Task: estimate the ML-r2SCAN result for Cd2ZnNpO6 in P212121.
Answer: predicted VBM–CBM gap 1.77 eV